Estimated by a model fitted to DFT

When a film of PrHg(110) [Pm3̄m] on NdCd(110) [Pm3̄m] is calculated with ML-estimated r2SCAN+rVV10, the separation work is 2.13 J m⁻².
When a film of K₂O(110) [Fm3̄m] on KLaS₂(101̄4) [R3̄m] is calculated with ML-estimated r2SCAN+rVV10, the separation work is 0.91 J m⁻².